# ML estimates for possibly hypothetical materials

Al3 As2 Li1 Se2 (P-4m2, tetragonal) | ML-r²SCAN | hole polaron binding: 36 meV
Li-Pt-Al compound Li2Pt5Al (Pbam, orthorhombic) | ML-r²SCAN | absorption of a small sphere in water (700 to 1350 nm): 3.6 μm²/μm³
sodium potassium protactinium telluride (Na2KPaTe4) (P2/m, monoclinic) | ML-r2SCAN+rVV10 shifted to the HSE06 gap | direct absorption at 589 nm: 10 per μm
Y-Pt-Cu compound Y3Pt7Cu2 (R-3m, rhombohedral) | ML-r²SCAN | resistivity times mean free path along best axis: 18 ×10⁻¹⁶ Ω m²
Cs2SiF6 (P-3m1) | ML-r²SCAN | electron density of states mass: 0.5 m_e
KLi4NbO5 (P-1), W on Nb's site | ML-r2SCAN with HSE06 band edges (remark: further charges may be stable) | transition level below conduction band (0/-1): 0.7 eV
Ba2 Bi2 O5 Te3 (C2, monoclinic), at 300 K | ML-r2SCAN+rVV10 | lattice thermal conductivity: 0.8 W/(m K)
potassium rubidium indium chloride (K2RbIn3Cl12) (C2, monoclinic) | ML-r2SCAN+rVV10 shifted to the HSE06 gap | efficiency of an ideal solar cell 0.5 μm thick by direct absorption: 0 %